Surrogate-model predictions

HfO2 (Pca21), W on Hf's site next to interstitial Cr; estimated HSE06 (remark: shallow levels aren't counted); transition level ε(5−/6−) measured from the VBM 5.81 eV
4H-SiC (P63mc), Sc–Li defect pair (Sc_Si–Li_i); ML-HSE06; pair binding energy (energy cost of separating the pair) for Sc_Si (q = -1) + Li_i (q = +1) → (Sc_Si-Li_i) (q = 0) 0.99 eV
beta-Ga2O3, C–Mo defect pair (C_O–Mo_Ga); ML-HSE06; pair binding energy (energy cost of separating the pair) for C_O (q = 0) + Mo_Ga (q = +2) → (C_O-Mo_Ga) (q = +2) 0.69 eV
Si2N2O (Cmc21), O–Cr defect pair (O_N–Cr_i); ML-HSE06 (remark: shallow levels aren't counted); transition level ε(3+/2+) measured from the VBM 0.05 eV
alpha-Al2O3 (R-3c), Fe on Al's site next to Zn on Al's site; ML-HSE06 (remark: shallow levels aren't counted); transition level ε(+/0) measured from the VBM 0.95 eV
low quartz (SiO2), Ga–Li defect pair (Ga_O–Li_i); estimated HSE06 (remark: shallow levels aren't counted); transition level ε(0/2−) measured from the VBM 7.27 eV
diamond-cubic C, vanadium diffusing interstitially, +2 charge state; estimated r²SCAN; migration barrier 2.2 eV